Surrogate-model predictions

monoclinic HfO2, Ca on Hf's site next to Cu on Hf's site
functional: ML-estimated HSE06
remark: shallow levels aren't counted
E(-4/-5) − E_VBM: 3.75 eV